Values estimated by a neural network for materials that may not exist:

We ran ML-r2SCAN+rVV10 on C2/m Nb6C5(11-1) on Im-3m Fe(100) (remark: this method failed a lab check) and found that its work of separation per unit area is 4.24 J/m2.
We ran ML-HSE06 on orthorhombic BiAgPdS3 (102) (P2_12_12_1) (from the bulk band edges) and found that its IP is 5.88 eV.
We ran ML-r2SCAN+rVV10 on cubic Ba2Pa2O7 (Fd-3m) and found that its estimated bandgap is 2.55 eV.
When orthorhombic ordered Mg0.5Zn0.5 (Pnma) is calculated with ML-r²SCAN, the enthalpy of formation is -0.07 eV/atom.
We ran ML-r²SCAN on cubic VTi7C (F-43m) and found that its bulk elastic modulus is 127 GPa.
When monoclinic Li6ZnO4 (C2) is calculated with ML-r2SCAN, quasi-harmonic to first order, the α_V/3 at 300 K (r2SCAN) is 17.7 ppm/°C.
When monoclinic Ba2RhSbO6 (P2_1/c) (at 300 K) is calculated with ML-r²SCAN, the isotopically pure lattice thermal conductivity is 2.64 W/m·K.
When InGaP (In fraction 0.5)/InAlAs (In fraction 0.125) on GaAs(001) is calculated with ML-HSE06+SOC (remark: this method failed a lab check), the ΔE_v (first layer relative to the second layer) is -0.06 eV.